Machine-learning estimates, not calculations

Q: What does estimated HSE06 give for Te<sub>i</sub> diffusion in lanthanum oxide (La<sub>2</sub>O<sub>3</sub>) in No. 164 (hexagonal, q=+2)?
A: The migration barrier is 1.13 eV.

Task: estimate the surrogate HSE06 result for the Sr-Ge pair (SrAl–GeAl) in wurtzite AlN.
Answer: binding energy (positive if they attract) (Ge_Al(+1) + Sr_Al(+1) → Ge_Al–Sr_Al(+2)) -0.14 eV